Surrogate-model predictions

compound  method  remark  interfacial work of separation [J/m2]
Fd-3m Ge(110) on P63/mmc InGaO3(0001)  ML-estimated r2SCAN+rVV10  -  1.6
zirconium trialuminide (001)/ruthenium dioxide (110) stack  ML-estimated r2SCAN+rVV10  -  3.7
NiAl(110) on LiGaO2(010) (β-NaFeO2 structure)  ML-estimated r2SCAN+rVV10  this method failed a lab check: a work of adhesion's change between two substrates  1.6
lithium chloride (100)/CuBS2(101) stack  ML-estimated r2SCAN+rVV10  -  0.4
palladium(110)/indium monosulfide (100) stack  ML-estimated r2SCAN+rVV10  this method failed a lab check: work of separation  1.9
Pm-3m CsBr(110) on F-43m GaP(110)  ML-estimated r2SCAN+rVV10  -  0.2
Fm-3m SrCl2(111) on Fm-3m PbSe(110)  ML-estimated r2SCAN+rVV10  -  0.3
P6/mmm SrPd5(10-10) on P63/mmc Os(0001)  ML-estimated r2SCAN+rVV10  -  3.9
Fdd2 Au2O3(110) on Fm-3m NaCl(110)  ML-estimated r2SCAN+rVV10  -  1.3
P63/mmc Mg(10-11) on Fm-3m BaF2(110)  ML-estimated r2SCAN+rVV10  this method failed a lab check: work of separation  0.4
LaMg(111)/ZrIr3(100) stack  ML-estimated r2SCAN+rVV10  -  4
dititanium nitride (110)/tantalum phosphide (001) stack  ML-estimated r2SCAN+rVV10  -  4.3
tantalum dioxide (100)/zirconium silicon selenide (001) stack  ML-estimated r2SCAN+rVV10  -  0.3